ML estimates for real and hypothetical materials (not calculations).

| Crystal | Functional | Remark | Young's modulus (Y) [GPa] |
|---|---|---|---|
| amorphous Si60Mg32Al8 oxide | ML-r²SCAN+rVV10 | a learned potential made the glass | 86 |
| a-HfZrYON (31.1 at.% Hf, 6.1 at.% Zr, 1.2 at.% Y, 32.7 at.% O and 29 at.% N) | ML-r²SCAN+rVV10 | a learned potential made the glass | 161 |
| amorphous tin zinc tungsten oxide (Sn0.45Zn0.37W0.18O1.81) | ML-r²SCAN+rVV10 | a learned potential made the glass | 97 |
| amorphous Si72B21K7 oxide | ML-r²SCAN+rVV10 | a learned potential made the glass | 47 |
| a-Te-Ge-In-Sb (10 at.% Ge, 8 at.% In and 3 at.% Sb, balance Te) | ML-r²SCAN+rVV10 | a learned potential made the glass | 21 |
| amorphous niobium strontium oxide (Nb0.67Sr0.33O2.005) | ML-r²SCAN+rVV10 | a learned potential made the glass | 61 |
| amorphous P78Al22 oxide | ML-r²SCAN+rVV10 | a learned potential made the glass | 57 |
| amorphous Ca58Al42 oxide | ML-r²SCAN+rVV10 | a learned potential made the glass | 86 |
| amorphous Sb51In16Se16Te17 | ML-r²SCAN+rVV10 | a learned potential made the glass | 30 |
| amorphous Al82Ti12Ge6 oxide | ML-r²SCAN+rVV10 | a learned potential made the glass | 154 |
| a-LaBaON (30.7 at.% La, 15.8 at.% Ba, 36.9 at.% O and 16.6 at.% N) | ML-r²SCAN+rVV10 | a learned potential made the glass | 51 |
| amorphous Si62Mg22B13Y3 oxide | ML-r²SCAN+rVV10 | a learned potential made the glass | 70 |
| amorphous Nb41La38Ta21 oxide | ML-r²SCAN+rVV10 | a learned potential made the glass | 78 |
| a-Hf-Si-O (cation ratio Hf:Si = 74:26) | ML-r²SCAN+rVV10 | a learned potential made the glass | 122 |
| amorphous zinc aluminum magnesium indium oxide (Zn0.56Al0.24Mg0.12In0.08O1.16) | ML-r²SCAN+rVV10 | a learned potential made the glass | 104 |
| a-Si0.222C0.778:H (19 at.% H, 2.574 g/cc) | ML-r²SCAN+rVV10 | a learned potential made the glass | 249 |
| amorphous hafnium silicon indium oxide (Hf0.61Si0.2In0.19O1.905) | ML-r²SCAN+rVV10 | a learned potential made the glass | 121 |
| amorphous Ga49In31Fe20 oxide | ML-r²SCAN+rVV10 | a learned potential made the glass | 110 |
| a-Se-S-In (37 at.% S and 6 at.% In, balance Se) | ML-r²SCAN+rVV10 | a learned potential made the glass | 13 |
| amorphous Nb54Sn41Al5 oxide | ML-r²SCAN+rVV10 | a learned potential made the glass | 93 |
| amorphous strontium tantalum oxide (Sr0.63Ta0.37O1.555) | ML-r²SCAN+rVV10 | a learned potential made the glass | 62 |
| amorphous Ge38Sb8Zr54 | ML-r²SCAN+rVV10 | a learned potential made the glass | 109 |
| a-AlTaHfON (24.2 at.% Al, 12.3 at.% Ta, 1.9 at.% Hf, 43.1 at.% O and 18.5 at.% N) | ML-r²SCAN+rVV10 | a learned potential made the glass | 157 |
| amorphous tantalum silicon hafnium oxide (Ta0.71Si0.17Hf0.12O2.355) | ML-r²SCAN+rVV10 | a learned potential made the glass | 89 |
| amorphous zirconium lutetium lanthanum barium oxide (Zr0.48Lu0.21La0.21Ba0.1O1.69) | ML-r²SCAN+rVV10 | a learned potential made the glass | 102 |
| a-Si-Sn-O (cation ratio Si:Sn = 59:41) | ML-r²SCAN+rVV10 | a learned potential made the glass | 73 |
| amorphous Co53Al47 oxide | ML-r²SCAN+rVV10 | a learned potential made the glass | 135 |
| a-Te-Se-Mo (30 at.% Se and 11 at.% Mo, balance Te) | ML-r²SCAN+rVV10 | a learned potential made the glass | 20 |
| a-N-Fe-Cr (37 at.% Fe and 15 at.% Cr, balance N) | ML-r2SCAN | a learned potential made the glass; the modulus is about 15% above a fully relaxed glass's | 127 |
| amorphous zinc gallium indium aluminum oxide (Zn0.78Ga0.14In0.05Al0.03O1.11) | ML-r²SCAN+rVV10 | a learned potential made the glass | 93 |
| amorphous indium tin hafnium zinc oxide (In0.4Sn0.33Hf0.22Zn0.05O1.75) | ML-r²SCAN+rVV10 | a learned potential made the glass | 121 |
| amorphous Hf44Ta35La21 oxide | ML-r²SCAN+rVV10 | a learned potential made the glass | 111 |